A fitted model's guesses (not first-principles results):

With ML-r2SCAN+rVV10 with HSE06 band edges, we obtain for Ni(001) in contact with YOF(0001) an n-type Schottky barrier height of 2.98 eV.
With ML-r2SCAN, we obtain for Ba10(O2)(PO4)6 (space group No. 147) (temp. 300 K) a κL (isotopically pure) of 0.91 W/m-K.
Calculations on KTiIO6 (space group No. 15) with ML-HSE06 yield a static dielectric constant κ of 9.5.
With ML-r2SCAN+rVV10, we obtain for silicon lanthanum boron oxide glass (Si0.42La0.35B0.23O1.71) (remark: a learned potential made the glass) a mass per unit volume of 4.02 g cm⁻³.
Calculations on C:H glass (22 at.% H, ρ = 2.821 g/cm³) with ML-r2SCAN+rVV10 (remark: a learned potential made the glass) yield a Young modulus of 574 GPa.
With ML-r2SCAN, we obtain for a (201) slab of TbIrAs (space group No. 62) a vacuum work function of 3.57 eV.
With ML-r2SCAN+rVV10, we obtain for a TaC(100) contact to 1L-WSi2N4 a work of adhesion W_adh for rigid separation of 0.44 J/m2.
With ML-r2SCAN, we obtain for La2Pd3FeGe4 (space group No. 115) a formation energy of -0.76 eV/atom.
With ML-r2SCAN+rVV10, we obtain for amorphous P47Zn35Al18 oxide (remark: a learned potential made the glass) a mass per unit volume of 3.30 g cm⁻³.
Calculations on MgMnTe2 (space group No. 115) with ML-r2SCAN yield a hole mass of 1.46 m_e.
Calculations on a (101) slab of TaNb3W4 (space group No. 47) with ML-r2SCAN yield a vacuum work function of 3.88 eV.
With ML-r2SCAN, we obtain for ThPdRh2 (space group No. 63) a formation energy of -0.79 eV/atom.
Calculations on NaLiTa2O6 (space group No. 1) (carriers: electrons) with ML-HSE06 without spin-orbit coupling, over all directions yield an electron effective mass m* of 0.89 m_e.
Calculations on LaPt2 (space group No. 227) with ML-r2SCAN yield a bulk resistivity at room temperature of 30.2 micro-ohm cm.
With ML-r2SCAN+U and HSE06, we obtain for Sm5O8 (space group No. 12) a static dielectric constant κ of 15.9.
Calculations on MgS/GaAs0.875P0.125 on GaAs0.875P0.125(001) with ML-HSE06 + spin-orbit coupling (remark: this method failed a lab check) yield a barrier height for holes going from MgS to GaAs0.875P0.125 of -2.39 eV.
With ML-r2SCAN+rVV10, we obtain for a (310) slab of K2ThSeS2 (space group No. 12) an ionization energy of 4.87 eV.
With ML-r2SCAN, we obtain for Se-S-As glass (30 at.% S and 6 at.% As, balance Se) (remark: a learned potential made the glass) a DC dielectric constant of 6.93.
Calculations on the (112) surface of Sr2RhN (space group P4/mmm) with ML-RPBE yield a ΔE_CO* (RPBE) of -1.57 eV.
With ML-r2SCAN, we obtain for amorphous W41Si35Co24 oxynitride with 38% N (remark: a learned potential made the glass) a DC dielectric constant of 11.1.
With an ML model of a dielectric-dependent hybrid + spin-orbit coupling, we obtain for the SrZrO3/Y0.5Bi0.5Sc0.25In0.75O3 heterojunction (substrate: SrTiO3(001)) (remark: this method failed a lab check) a barrier height for holes going from SrZrO3 to Y0.5Bi0.5Sc0.25In0.75O3 of -1.42 eV.
With ML-r2SCAN, we obtain for silicon yttrium oxide glass (Si0.75Y0.25O1.875) (remark: a learned potential made the glass) a form. energy of -3.12 eV/atom.
Calculations on BaMg3Al4PdAu7 (space group No. 8) with ML-r2SCAN yield an unscreened plasma frequency of 4.71 eV.
With an ML model of a dielectric-dependent hybrid + spin-orbit coupling, we obtain for the KTaO3/SrHfO3 heterojunction (substrate: SrTiO3(001)) (remark: this method failed a lab check) a barrier height for electrons going from KTaO3 to SrHfO3 of 2.42 eV.
Calculations on the (021) surface of Sr3MoN4 (space group Pbca) with ML-r2SCAN yield a surface formation energy of 0.86 J/m2.
Calculations on K2RbNaTe2 (space group No. 129) with ML-r2SCAN+rVV10 yield an electron effective mass m* of 0.28 m_e.
With ML-r2SCAN, we obtain for a (110) slab of Sr3Ga2Fe15Pt13 (space group No. 67) a surface formation energy of 1.52 J/m2.
Calculations on perovskite LaLuO3(100) on top of hexagonal Si3N4(10-10) with ML-r2SCAN+rVV10 with HSE06 band edges yield a barrier height for holes going from LaLuO3 to Si3N4 of -1.48 eV.
Calculations on TiW5 (space group No. 12) with ML-r2SCAN yield an unscreened plasma frequency of 5.81 eV.
Calculations on a (010) slab of CuNbO4 (space group No. 63) with an ML model of the study of adsorption in HSE06 (starting from r2SCAN+rVV10's structures) yield an adsorption energy E_ads of H at the HSE06 level of -2.22 eV.
Calculations on a (11-21) slab of hexagonal Ta2N (space group No. 162) with ML-PBEsol yield a vacuum work function of 4.28 eV.
Calculations on RbNa2GdBr6 (space group R3) with ML-HSE06 yield a predicted energy band gap of 5.39 eV.